Surrogate-model predictions for known or invented materials

Sr3HfNbPbO9 in R-3, rhombohedral
functional: ML-r²SCAN
r2SCAN band gap without spin-orbit coupling: 0.66 eV

Ba(N3)Cl in P21/m, monoclinic
functional: ML-r²SCAN
r2SCAN band gap without spin-orbit coupling: 4.57 eV

SrYAgTe2Se in Pm, monoclinic
functional: ML-r²SCAN
r2SCAN band gap without spin-orbit coupling: 1.04 eV

Mg8H18O12Sn in P-1, triclinic
functional: ML-r²SCAN
r2SCAN band gap without spin-orbit coupling: 3.94 eV